Estimates from a network trained on simulations for possibly hypothetical materials (not calculations)

## amorphous Si67La19B9Ti5 oxide
ML-r2SCAN with HSE06's shift results
remark: a learned potential made the glass; this method failed a lab check
estimated Tauc gap: 5.16 eV

## Al2O3–HfO2–SiO2 glass (28.2 mol% Al2O3, 41 mol% HfO2, 30.8 mol% SiO2)
ML-r2SCAN with HSE06's shift results
remark: a learned potential made the glass; this method failed a lab check
estimated Tauc gap: 5.98 eV

## Si0.71Al0.18Ta0.11ON0.64 glass
ML-r2SCAN with HSE06's shift results
remark: a learned potential made the glass; this method failed a lab check
estimated Tauc gap: 4.11 eV

## amorphous Si39As5Te56
ML-r2SCAN with HSE06's shift results
remark: a learned potential made the glass; this method failed a lab check
estimated Tauc gap: 1.18 eV